Learned estimates of DFT results.

rhombohedral Ni3S2(10-11) on a cubic ZnS(100) substrate, coincidence cell 2 by ML-r2SCAN+rVV10 (remark: this method failed a lab check) -> work of separation 0.9 J/m²
hexagonal AlN(10-10) on a t-HfO2(101) substrate by ML-r2SCAN+rVV10 (remark: this method failed a lab check) -> work of separation 2.1 J/m²